Output of a DFT surrogate for known or invented materials (not calculations)

Ga3VSc2 [Fmmm]
functional: ML-r2SCAN meta-GGA
formation energy per atom: -0.55 eV/atom